Compound; Symmetry; Functional; Zero-point vibrational energy (ZPVE) [meV per atom]
V3Bi3B2Cl3O13; P63/m; ML-r²SCAN+U; 74.6
K2C3O3N3H; Cmcm; ML-r2SCAN meta-GGA; 133
SrMg4O8; R-3m; ML-r²SCAN+U; 71.2
FeTiAsO6; P-31c; ML-r²SCAN+U; 77
Cd2GeSiP4; I-4; ML-r²SCAN+rVV10; 45.4
barium magnesium ruthenium oxide BaMgRu2O8; R-3; ML-r2SCAN meta-GGA; 63.7
In4GaCu3 intermetallic; I-43m; ML-r2SCAN meta-GGA; 21.6
Ca3Sn3Se4S2O24; Pc; ML-r2SCAN meta-GGA; 78
zirconium tin sulfide Zr2SnS5; Pbam; ML-r2SCAN meta-GGA; 35.9
magnesium zirconium platinum antimonide MgZrPt2Sb2; I-42d; ML-r2SCAN meta-GGA; 28.7
MgZn3S4; P-43m; ML-r²SCAN+rVV10; 41.4
tin titanium nitride SnTiN2; R-3m; ML-r2SCAN meta-GGA; 56.9
TaPtIn intermetallic; F-43m; ML-r2SCAN meta-GGA; 26.8
barium strontium lead oxide BaSrPb2O5; P-1; ML-r²SCAN+U; 42.1
zirconium cobalt germanide Zr3Co7Ge; P-6m2; ML-r2SCAN meta-GGA; 33.3
C6H4CuN6Se2; P1; ML-r²SCAN+rVV10; 161
MgMoN2; P63/mmc; ML-r2SCAN meta-GGA; 85
Be2Ir2AsP3; C2; ML-r2SCAN meta-GGA; 58.4
Ag6TiO4(TeO4); I4_1/amd; ML-r2SCAN meta-GGA; 50.9
SiV3O6; P63/mcm; ML-r2SCAN meta-GGA; 81
MgCl2; P-3m1; ML-r²SCAN+rVV10; 38.2
KLi3Te2; C2/m; ML-r²SCAN+rVV10; 34.3
lithium magnesium fluoride Li2Mg3F8; C2/m; ML-r2SCAN meta-GGA; 61.4
aluminum tin sulfide Al2SnS; I-42d; ML-r2SCAN meta-GGA; 41.0